Estimates, from a fitted model

For CsNa6HoTi2S9: ML-estimated Young's modulus ≈ 36.6 GPa

Recall: the ML-estimated modulus of elasticity of AlSiMo (Cmcm, orthorhombic) is 325 GPa.